{"compound": "monolayer SnO on Cu(100)", "method": "ML-r2SCAN+rVV10 with HSE06 band edges", "remark": "this method failed a lab check", "Schottky barrier height for electrons [eV]": 1.59}
{"compound": "monolayer MoSe2 on Pd(100)", "method": "ML-r2SCAN+rVV10 with HSE06 band edges", "remark": "this method failed a lab check", "Schottky barrier height for electrons [eV]": 0.99}
{"compound": "ML tungsten diselenide contacted by rhenium (10-10)", "method": "ML-r2SCAN+rVV10 with HSE06 band edges", "remark": "this method failed a lab check", "Schottky barrier height for electrons [eV]": 0.75}
{"compound": "monolayer ZrNCl on TaSe2", "method": "ML-r2SCAN+rVV10 with HSE06 band edges", "remark": "this method failed a lab check", "Schottky barrier height for electrons [eV]": 0.99}